Estimates for ideal, clean interfaces

| Formula | Functional | Remark | Work of separation [J/m²] |
|---|---|---|---|
| Pnnm RuSb2(010) on P-4m2 HgCdTe2(112) [zincblende (110)] | estimated r2SCAN+rVV10 | - | 0.63 |
| orthorhombic antiperovskite Sr₃SiO(100) with a hexagonal Mn₅Ge₃(10-10) overlayer | estimated r2SCAN+rVV10 | this method failed a lab check: work of separation | 1.31 |
| antiperovskite Ti₃InN(111) with a hexagonal WB₂(0001) overlayer | estimated r2SCAN+rVV10 | - | 5.64 |
| L12 VIr₃(100) with a hexagonal NbN(10-12) overlayer | estimated r2SCAN+rVV10 | - | 5.03 |
| I41md NbP(001) on Fm-3m Rh2P(100) | estimated r2SCAN+rVV10 | - | 4.76 |
| hexagonal AlN(11-20) with an orthorhombic CoGe₂(110) overlayer | estimated r2SCAN+rVV10 | this method failed a lab check: work of separation | 1.69 |
| Fm-3m PrH2(111) on P-3m1 Ti2O(01-11) | estimated r2SCAN+rVV10 | - | 1.65 |
| trigonal SrMg₂N₂(10-11) with a monoclinic TaSb₂(20-1) overlayer | estimated r2SCAN+rVV10 | this method failed a lab check: work of separation | 1.03 |
| A15 Nb₃Au(111) with a tetragonal W₂B(101) overlayer | estimated r2SCAN+rVV10 | - | 5.27 |
| tetragonal SnO(001) with a FeB-type ZrGe(110) overlayer | estimated r2SCAN+rVV10 | this method failed a lab check: work of separation | 0.77 |
| orthorhombic In₄Te₃(010) with a marcasite-type CuSe₂(101) overlayer | estimated r2SCAN+rVV10 | this method failed a lab check: work of separation | 0.33 |
| C40 NbGe₂(10-11) with a body-centered tetragonal In(110) overlayer | estimated r2SCAN+rVV10 | - | 1.66 |
| tetragonal WO₃(001) with a cubic Cs₂SnCl₆(100) overlayer | estimated r2SCAN+rVV10 | - | 0.16 |
| NiAl(110) on Li2SiO3(100) (lithium metasilicate structure) | estimated r2SCAN+rVV10 | this method failed a lab check: a work of adhesion's change between two substrates | 0.55 |
| cubic BN(100) with a tetragonal ZnGa₂Te₄(100) overlayer | estimated r2SCAN+rVV10 | - | 0.67 |
| hexagonal WN(0001) with an orthorhombic Cu₂SnTe₃(121) overlayer | estimated r2SCAN+rVV10 | - | 2.42 |